Approximate values from a learned model for real and hypothetical materials (not simulated directly).

With ML-r²SCAN, we obtain for one thallium and one niobium atom with their lattice sites swapped in BaTlNbSe6 [C2/m] (charge: 0) an antisite pair formation energy (nearby sites) of 1.84 eV.
Calculations on one iron and one scandium atom with their lattice sites swapped in FeScO3 [Pcca] (charge: 0) with ML-r²SCAN yield an antisite pair formation energy (nearby sites) of 1.15 eV.
With ML-r²SCAN, we obtain for one calcium and one germanium atom with their lattice sites swapped in CaGeN2 [Pna21] (charge: 0) an antisite pair formation energy (nearby sites) of 4.36 eV.
Calculations on one lanthanum and one niobium atom with their lattice sites swapped in Li2La2Nb2O9 [Pnma] (charge: 0) with ML-r²SCAN yield an antisite pair formation energy (nearby sites) of 2.91 eV.